Estimated by a model fitted to DFT

{"compound": "film of ScSb(100) on Ca3V2O8(100)", "method": "surrogate r2SCAN+rVV10", "remark": "this method failed a lab check: work of separation", "work of separation per unit area [J/m2]": 0.86}
{"compound": "film of hexagonal La(0001) on NaCl(100)", "method": "surrogate r2SCAN+rVV10", "remark": "this method failed a lab check: work of separation", "work of separation per unit area [J/m2]": 0.3}
{"compound": "film of SnWO4(010) on Ge2ON2(100)", "method": "surrogate r2SCAN+rVV10", "work of separation per unit area [J/m2]": 1.51}
{"compound": "film of Ca(110) on monoclinic Ga2O3(100)", "method": "surrogate r2SCAN+rVV10", "remark": "this method failed a lab check: work of separation", "work of separation per unit area [J/m2]": 1.33}